compound & symmetry & functional & reflectance at a wavelength of 650 nm [%] \\
\hline
SrGeSb$_2$ & I4/mcm & ML-r2SCAN+rVV10 & 46.1 \\
Nd$_3$Y$_2$Rh$_2$ & P4$_3$32 & ML-r2SCAN & 53.7 \\
ScNi$_4$B$_3$O$_{12}$ & Im$\bar{3}$ & ML-r2SCAN+U & 17.6 \\
BaCa2GaO & P4/mmm & ML-r2SCAN & 33.6 \\
Li$_2$Zr$_7$S$_9$ & P$\bar{6}$m2 & ML-r2SCAN & 47.8 \\
In5Si4BRu6 & Pnnm & ML-r2SCAN & 47.0 \\
Sc10Ga3Pd2Pt2 & P4/mmm & ML-r2SCAN & 55.7 \\
LaMn$_4$P$_{12}$ & Im$\bar{3}$ & ML-r2SCAN & 44.7 \\
La4PtRh12 & Im-3m & ML-r2SCAN & 62.2 \\
Ca$_7$MgTa$_5$CrIr$_6$ & P2$_1$/m & ML-r2SCAN & 47.6 \\
Y$_2$Mn$_5$InSi$_2$ & P4/mbm & ML-r2SCAN & 51.2 \\
RhIr$_8$ & I4/mmm & ML-r2SCAN & 75.5 \\